ML-r2SCANh predicts that TiMn$_{2}$ZnSm$_{2}$Sr$_{2}$O$_{11}$ (P1) has a formation energy of -3.0 eV/atom.
ML-DFT-r2SCAN predicts that Co$_{2}$ZrHfSb$_{2}$ (P$\bar{4}$m2) has a formation energy of -0.7 eV/atom.